Neither calculated nor measured, every value below is a machine-learned model's estimate of what the named method would find. Some random noise has been added.

For reference, the surrogate r2SCAN interfacial dopant segregation energy for O at an interstitial site at the junction of Gd and Si(001) (remark: an idealized interface) is -1.6 eV.
The value we adopt for the surrogate r2SCAN+rVV10 relaxed interfacial work of separation of the Sb(0001)/PdCoO2(01-12) (delafossite structure) junction incorporating C at 13.3 atoms per nm² (remark: this method has passed no lab check, and failed one on pairs that react) is about 0.34 J/m².
For the relaxed separation work (lower of the values for leaving the impurity on the film or on the substrate) of ZrO2(210) (polar orthorhombic hafnia structure) covered first with an amount of Cl equivalent to 0.33 ML and then with Hf(0001) (remark: not checked against measurements), surrogate r2SCAN yields 1.0 J/m².
System: a single Pt interstitial sitting between the Ni3Ge film and the Ge(111) surface (remark: an idealized interface); functional: surrogate r2SCAN; segregation energy (best interface site versus semiconductor bulk, negative values favour pile-up): -1.4 eV.
At the surrogate r2SCAN level, the segregation energy (best interface site versus semiconductor bulk, negative values favour pile-up) for the Cd/Si(110) heterointerface hosting Hf at an interstitial site (remark: an idealized interface) is -2.06 eV.
The surrogate HSE06 functional places the pairing energy (isolated neutral defects minus neutral pair, positive if bound) for one Ta atom in place of a host Be atom and an extra C atom between lattice sites on neighbouring sites in BeO at 4.7 eV.
Evaluating the neutral-pair binding energy for a defect pair in bulk 2H-MoS2 with interstitial Mo next to Zn substituting for Mo with surrogate HSE06 gives about 2.0 eV.
The surrogate HSE06 data give the total neutral-cluster binding energy for a vacancy whose nearest neighbours include one Se and one S in germanium as about 4.5 eV.
The surrogate HSE06 data give the binding energy (energy released when two neutral defects form a neutral pair) for one Na atom in an interstitial position immediately neighbouring a single C interstitial in zinc-blende ZnSe as 1.7 eV.
Density functional theory with surrogate r2SCAN puts the energy of segregation (dopant at the optimal interface site minus dopant in the semiconductor) for the Er3Si5 (AlB2 type with ordered vacancies)/Ge(110) heterointerface hosting the Mn_i defect (remark: an idealized interface) at -2.8 eV.
In this work, the relaxed separation energy per unit area for a film of W(110) on TiSi-ended Mn5Si3-type Ti5Si3(10-11) with a sheet density of 7.4e14 Zr atoms per cm² at the interface (remark: not checked against measurements) at the surrogate r2SCAN level is 3.22 J/m2.
The table lists the surrogate r2SCAN segregation energy for Te occupying one Si site sitting between the NiSi2 film and the Si(110) surface (remark: an idealized interface) as -1.22 eV.
Turning to one Cr atom in an interstitial position and the N-on-O substitution on neighbouring sites in zircon, ZrSiO4, the surrogate HSE06 association energy (energy released on pairing, with all species neutral) amounts to 4.87 eV.
Within the surrogate r2SCAN+rVV10 approximation, the relaxed work of separation for the Ce(001)/Zr-ended aluminium diboride-type ZrB2(0001) boundary decorated with S impurities at 4.8e14 cm⁻² (remark: this method has passed no lab check, and failed one on pairs that react) takes the value 2.6 J/m².
The surrogate r2SCAN+rVV10 prediction for the separation energy per unit area (after relaxation, impurity kept on the side that minimizes the energy) of an interface holding 1.1e15 B atoms per square centimetre between Na(110) and litharge-type SnO(001) (remark: this method failed a lab check: a work of adhesion's change between two substrates) is 0.4 J/m².
The short answer is that the surrogate r2SCAN relaxed work of separation for the Au(111)/Ta-ended ε-Fe2N-type Ta2N(0001) boundary decorated with an amount of C equivalent to 0.38 ML (remark: not checked against measurements) is about 2.05 J/m2.
